Machine-learning estimates, not calculations

- Hf3Te2(001) on top of WC(10-10): ML-predicted r2SCAN+rVV10 work of separation 0.6 J/m²